Estimated by a model fitted to DFT

A Li interstitial defect next to an O monovacancy in α-quartz silicon dioxide was studied in ML-HSE06, where its binding energy (positive if they attract) (Fermi level at mid-gap) equals -0.11 eV.

Within estimated HSE06, a Sb-on-Si substitution next to a Mg-on-C substitution in 4H-carborundum is found to have a binding energy (positive if they attract) (Mg_C(-1) + Sb_Si(+1) → Mg_C–Sb_Si(0)) of 1.09 eV.

A Li interstitial defect next to a Se substitutional in germanium was studied in ML-predicted HSE06, where its binding energy (positive if they attract) (Se_Ge(+2) + Li_i(+1) + 2 e⁻ → Se_Ge–Li_i(+1)) equals 0.16 eV.

Mo on Si's site next to interstitial O in diamond cubic Si (space group Fd-3m) was studied in surrogate HSE06, where its binding energy (positive if they attract) (between neutral defects) equals 0.25 eV.

Within ML-predicted HSE06, Zn on Hf's site next to interstitial F in HfZrO4 (space group Pc) (an ordered alloy) is found to have a binding energy (positive if they attract) (Zn_Hf(-2) + F_i(-1) → Zn_Hf–F_i(-3)) of 0.12 eV.

A Be interstitial defect next to a B-on-Si substitution in beta-trisilicon tetranitride (space group P63/m) was studied in ML-HSE06, where its binding energy (positive if they attract) (B_Si(-1) + Be_i(0) → B_Si–Be_i(-1)) equals 0.65 eV.

Interstitial Ga next to a La-on-Ga substitution in β-gallia was studied in ML-estimated HSE06, where its binding energy (positive if they attract) (Fermi level at the conduction band's bottom) equals 0.27 eV.

A Ti-on-Hf substitution next to a Nb-on-Hf substitution in monoclinic hafnium dioxide (space group P21/c) was studied in surrogate HSE06, where its binding energy (positive if they attract) (Nb_Hf(+1) + Ti_Hf(-1) → Nb_Hf–Ti_Hf(0)) equals 0.34 eV.

Within estimated HSE06, a W-on-Ga substitution next to a Te-on-As substitution in gallium(III) arsenide is found to have a binding energy (positive if they attract) (Te_As(+1) + W_Ga(+1) → Te_As–W_Ga(+2)) of -0.07 eV.

A Nb-on-La substitution next to a Ge-on-La substitution in hexagonal lanthanum(III) oxide (space group P-3m1) was studied in ML-estimated HSE06, where its binding energy (positive if they attract) (Ge_La(-1) + Nb_La(0) → Ge_La–Nb_La(-1)) equals 0.45 eV.

Within ML-HSE06, Zn on Al's site next to interstitial O in wurtzite AlN (space group P63mc) is found to have a binding energy (positive if they attract) (Fermi level at the conduction band's bottom) of -0.91 eV.

Within ML-HSE06, Ga on B's site next to Se on N's site in BN (space group F-43m) is found to have a binding energy (positive if they attract) (Ga_B(0) + Se_N(-1) → Ga_B–Se_N(-1)) of 1.36 eV.

Ga on O's site next to Na on Ce's site in ceria (CeO2) (space group Fm-3m) was studied in ML-HSE06, where its binding energy (positive if they attract) (between neutral defects) equals 6.03 eV.

Lu on Si's site next to interstitial Co in Si2N2O (space group Cmc21) was studied in estimated HSE06, where its binding energy (positive if they attract) (Lu_Si(-1) + Co_i(-1) → Lu_Si–Co_i(-2)) equals -0.03 eV.

Within ML-estimated HSE06, interstitial N next to a P-on-Ga substitution in gallium(III) nitride is found to have a binding energy (positive if they attract) (between neutral defects) of 2.84 eV.

Within estimated HSE06, In on Zr's site next to interstitial Ni in monoclinic ZrO2 (space group P21/c) is found to have a binding energy (positive if they attract) (In_Zr(-1) + Ni_i(+1) → In_Zr–Ni_i(0)) of 0.53 eV.